Surrogate-model predictions

the ZrH2 (101)/ThOSe (001) interface was studied in ML-estimated r2SCAN+rVV10 (remark: this method failed a lab check: work of separation), where its interfacial work of separation equals 0.78 J/m².
Within ML-estimated r2SCAN+rVV10, the CoGa3 (111)/LaGa2 (0001) interface is found to have an interfacial work of separation of 2.57 J/m².
the Nb3B2 (100)/NaI (100) interface was studied in ML-estimated r2SCAN+rVV10 (remark: this method failed a lab check: work of separation), where its interfacial work of separation equals 0.78 J/m².
Within ML-estimated r2SCAN+rVV10, the Bi2MgO6 (101)/Mg2PN3 (100) interface is found to have an interfacial work of separation of 2.41 J/m².
Within ML-estimated r2SCAN+rVV10, the AlInP2 (100) [zincblende (110)]/SnTe (110) interface is found to have an interfacial work of separation of 0.48 J/m².
Within ML-estimated r2SCAN+rVV10, the RuO2 (100)/Mo2C (101) interface is found to have an interfacial work of separation of 3.67 J/m².
Within ML-estimated r2SCAN+rVV10, the Ru (0001)/KNdTe2 (0001) interface (remark: this method failed a lab check: work of separation) is found to have an interfacial work of separation of 0.5 J/m².
Within ML-estimated r2SCAN+rVV10, Pnma YCuS2(100) on Pm-3m RbAu(100) is found to have an interfacial work of separation of 0.95 J/m².
Within ML-estimated r2SCAN+rVV10, the NbAs (101)/Ti3AlC (100) interface is found to have an interfacial work of separation of 2.99 J/m².
Within ML-estimated r2SCAN+rVV10, the Ir2P (111)/Ta2C (10-10) interface is found to have an interfacial work of separation of 5.51 J/m².
Within ML-estimated r2SCAN+rVV10, Cmcm CaAg(001) on Pnma CsPbBr3(010) (remark: this method failed a lab check: work of separation) is found to have an interfacial work of separation of 1.37 J/m².
Within ML-estimated r2SCAN+rVV10, the tetragonal BaTiO3 (210)/tetragonal PbTiO3 (210) interface is found to have an interfacial work of separation of 3.08 J/m².
Within ML-estimated r2SCAN+rVV10, the hexagonal GaN (11-20)/InPO4 (011) interface is found to have an interfacial work of separation of 1.08 J/m².
the ScPd3 (110)/Hf3AlN (010) interface was studied in ML-estimated r2SCAN+rVV10, where its interfacial work of separation equals 4.43 J/m².
Within ML-estimated r2SCAN+rVV10, the Rb2S (110)/SbI3 (01-12) interface is found to have an interfacial work of separation of 0.63 J/m².
the RuB2 (110)/ZnGa2S4 (100) interface was studied in ML-estimated r2SCAN+rVV10 (remark: this method failed a lab check: work of separation), where its interfacial work of separation equals 1.09 J/m².
Within ML-estimated r2SCAN+rVV10, Fm-3m Cu(110) on P63/mmc Os(10-10) is found to have an interfacial work of separation of 3.96 J/m².
the RbH (110)/MoSe2 (0001) interface was studied in ML-estimated r2SCAN+rVV10, where its interfacial work of separation equals 0.29 J/m².
Within ML-estimated r2SCAN+rVV10, Mo (110)/Hf-ended SrHfO3 (010) (remark: this method failed a lab check: a work of adhesion's change between two substrates) is found to have an interfacial work of separation of 1.77 J/m².
Within ML-estimated r2SCAN+rVV10, Pm-3m LuMg(110) on R-3m RbNdO2(0001) (remark: this method failed a lab check: work of separation) is found to have an interfacial work of separation of 0.26 J/m².
Within ML-estimated r2SCAN+rVV10, Ir (111)/Sr-ended SrZrO3 (101) (remark: this method failed a lab check: a work of adhesion's change between two substrates) is found to have an interfacial work of separation of 1.08 J/m².
Within ML-estimated r2SCAN+rVV10, Im-3m Nb(110) on P42/mnm TaO2(100) is found to have an interfacial work of separation of 2.46 J/m².
Within ML-estimated r2SCAN+rVV10, the YH2 (111)/WSe2 (0001) interface (remark: this method failed a lab check: work of separation) is found to have an interfacial work of separation of 0.62 J/m².
P63/mmc Pt2B(0001) on P63/mmc Tm(0001) was studied in ML-estimated r2SCAN+rVV10, where its interfacial work of separation equals 4.7 J/m².